Machine-learning estimates, not calculations

{"compound": "orthorhombic YF3", "system": "Ta interstitial in charge state +5", "method": "surrogate HSE06", "migration barrier [eV]": 2.54}
{"compound": "SiO2", "system": "Fe in interstitial configuration in the +3 charge state, α-quartz", "method": "ML-estimated r2SCAN", "migration barrier [eV]": 0.21}
{"compound": "SiC", "space_group": "F-43m", "system": "In_Si-V_Si pair in charge state 0, 3C", "method": "ML-predicted r2SCAN", "migration barrier [eV]": 5.49}
{"compound": "ZnTe", "space_group": "F-43m", "system": "interstitially diffusing Ta [+1], zinc-blende", "method": "ML-HSE06", "kinetic barrier to long-range diffusion [eV]": 1.39}
{"compound": "ZnSe", "system": "F_Se-V_Se pair, q = +3, zinc-blende", "method": "ML-estimated HSE06", "activation energy for migration [eV]": 1.47}
{"compound": "zinc-blende CdTe", "system": "interstitial Ti atoms in the 0 charge state", "method": "surrogate r2SCAN", "migration enthalpy [eV]": 0.69}
{"compound": "Y3Al5O12", "system": "+3 state of As(i), garnet", "method": "ML-estimated r2SCAN", "kinetic barrier to long-range diffusion [eV]": 1.26}
{"compound": "BN", "system": "mobile interstitial Au with charge +1, zinc-blende", "method": "estimated r2SCAN", "hopping barrier for long-range diffusion [eV]": 1.25}
{"compound": "GaAs", "space_group": "F-43m", "system": "mobile interstitial Mn, q = +3, zinc-blende", "method": "ML-predicted r2SCAN", "long-range migration barrier [eV]": 0.87}
{"compound": "ZrO2", "space_group": "P42/nmc", "system": "Ag migration by the interstitial mechanism, tetragonal, charge +2", "method": "ML-estimated r2SCAN", "hopping barrier for long-range diffusion [eV]": 1.91}
{"compound": "ZnO", "space_group": "P63mc", "system": "P migration by the vacancy mechanism, wurtzite, on O's site, paired with a vacancy of O, charge +3", "method": "ML-predicted r2SCAN", "migration energy [eV]": 1.77}
{"compound": "Ge", "space_group": "Fd-3m", "system": "Te_Ge–V_Ge complex in the +2 charge state, diamond-cubic", "method": "ML-predicted r2SCAN", "activation energy for migration [eV]": 1.26}
{"compound": "In2O3", "space_group": "Ia-3", "system": "Fe migration by the vacancy mechanism, bixbyite, on In's site, paired with a vacancy of In, charge +2", "method": "surrogate r2SCAN", "migration barrier [eV]": 2.88}
{"compound": "GaP", "system": "mobile interstitial Mo, q = +2, zinc-blende", "method": "ML-estimated HSE06", "energy barrier for diffusion (excluding formation) [eV]": 1.42}
{"compound": "GeO2", "space_group": "P3121", "system": "+3 state of interstitial Br, α-quartz", "method": "ML-predicted r2SCAN", "migration energy [eV]": 1.21}
{"compound": "Sc2O3", "space_group": "Ia-3", "system": "C_O with a neighbouring V_O in charge state 0, bixbyite", "method": "ML-predicted r2SCAN", "migration barrier [eV]": 1.9}
{"compound": "Cu2O", "system": "mobile interstitial Br, q = -1, cuprite", "method": "ML-estimated HSE06", "rate-limiting migration barrier [eV]": 0.25}
{"compound": "rutile SnO2", "system": "Sn-site Be with an adjacent Sn vacancy [-6]", "method": "surrogate r2SCAN", "rate-limiting migration barrier [eV]": 1.84}
{"compound": "Ga2O3", "system": "W_Ga–V_Ga complex [0], β-phase", "method": "surrogate r2SCAN", "rate-limiting migration barrier [eV]": 3.03}
{"compound": "Al2O3", "system": "Te_O–V_O pair, q = +2, θ-phase", "method": "surrogate HSE06", "migration barrier [eV]": 3.09}
{"compound": "ZrSiO4", "system": "interstitial Cu atom [0], zircon-type", "method": "ML-predicted r2SCAN", "migration barrier [eV]": 0.13}
{"compound": "LaAlO3", "space_group": "R-3c", "system": "interstitial Fe diffusion, rhombohedral, charge 0", "method": "ML-predicted r2SCAN", "long-range migration barrier [eV]": 0.95}
{"compound": "SnO", "system": "Hf in interstitial configuration, q = +2, tetragonal", "method": "surrogate HSE06", "migration barrier [eV]": 1.33}
{"compound": "Nb", "space_group": "Im-3m", "system": "Pd hopping via vacancies, bcc, on Nb's site, paired with a vacancy of Nb", "method": "ML-estimated r2SCAN", "migration energy [eV]": 1.27}
{"compound": "bixbyite Y2O3", "system": "mobile interstitial Nb [+2]", "method": "surrogate HSE06", "migration barrier [eV]": 2.24}
{"compound": "TiO2", "space_group": "I41/amd", "system": "Mo atom at an interstitial site in charge state +6, anatase", "method": "estimated HSE06", "long-range migration barrier [eV]": 2.33}
{"compound": "HfSiO4", "space_group": "I41/amd", "system": "migration of interstitial P, zircon-type, charge +1", "method": "ML-estimated r2SCAN", "kinetic barrier to long-range diffusion [eV]": 1.19}
{"compound": "zinc-blende BAs", "system": "Sb_B + V_B complex [+1]", "method": "ML-HSE06", "migration barrier [eV]": 4.26}
{"compound": "fluorite CaF2", "system": "0 state of mobile interstitial Pd", "method": "surrogate HSE06", "long-range migration barrier [eV]": 0.81}
{"compound": "ordered zinc blende SiGe", "system": "diffusion of interstitial vanadium, singly negative", "method": "surrogate DFT (r2SCAN)", "migration barrier [eV]": 1.2}
{"compound": "Si", "space_group": "Fd-3m", "system": "vanadium migration by the vacancy mechanism, diamond-cubic, on Si's site, paired with a vacancy of Si, charge -1", "method": "surrogate HSE", "migration barrier [eV]": 1.75}
{"compound": "TiC", "space_group": "Fm-3m", "system": "In hopping via vacancies, rock-salt, on C's site, paired with a vacancy of C", "method": "ML-predicted r2SCAN", "kinetic barrier to long-range diffusion [eV]": 5.25}